Approximate values from a learned model for known or invented materials (not calculations):

[ML-r2SCAN, quasi-harmonic to first order] monoclinic PtZn2Ga (C2/m, No. 12): average linear CTE at 300 K (r2SCAN) = 14.7 ×10⁻⁶ K⁻¹
[ML-r2SCAN with HSE06 band edges] c-BN(110)/ZrGa2 interface (remark: this method failed a lab check): φBn = 2.89 eV
[ML-r2SCAN meta-GGA] PtHf/a-SiO2 interface (remark: a learned potential made the glass): work of adhesion Wad for rigid separation = 2.10 J/m²
[ML-r2SCAN meta-GGA] a-Co35Fe19P37Te9 (remark: a learned potential made the glass): formation energy relative to the pure elements = -0.15 eV/atom
[ML-r2SCAN meta-GGA] monoclinic Ba2Ir2In(110) surface (C2/c, No. 15): workfunction = 2.02 eV
[ML-r2SCAN+rVV10] a-Ge12Sb20Se68 (remark: a learned potential made the glass): ρ = 4.72 g/cc
[ML-r2SCAN meta-GGA] orthorhombic Ga2Mo3O12 (Pbcn, No. 60) (remark: without LO-TO splitting): highest Γ-point phonon frequency = 1035 cm⁻¹
[ML-r2SCAN meta-GGA] orthorhombic BaYFeO4 (Pnma, No. 62): orientation-averaged linear expansion coefficient α(300 K) = 10.6 ×10⁻⁶ K⁻¹
[ML-r2SCAN+rVV10 with HSE06 band edges] In(110) (I4/mmm)/Ag2ZnSiO4(010) (Pc) (remark: this method failed a lab check): φBn = 0.23 eV
[ML-r2SCAN meta-GGA] PrScSb (I4/mmm): K0 = 66 GPa
[ML-r2SCAN+rVV10] a-TiOxNy (N/(N+O) = 0.64) (remark: a learned potential made the glass): formation energy relative to the pure elements = -2.11 eV/atom
[ML-r2SCAN+rVV10] NH4ZrF5·H2O (P21/c), (11-3) surface: IP = 8.47 eV
[ML-r2SCAN+rVV10] NbC(001)–CuAu(101) interface (remark: this method failed a lab check): work of separation = 2.04 J/m²
[ML-r2SCAN meta-GGA] Sb-doped Ru at 800 K: Gibbs free energy of grain boundary segregation = -0.76 eV
[ML-HSE06 hybrid DFT] hexagonal ZnS (P63mc, No. 186), nitrogen substitutional on sulfur (N_S) (remark: further charges may be stable): trap level Et − Ev (0/-1) = 0.42 eV
[ML-r2SCAN+rVV10] orthorhombic CoIn31P32 (Cmm2, No. 35): predicted energy gap = 0.27 eV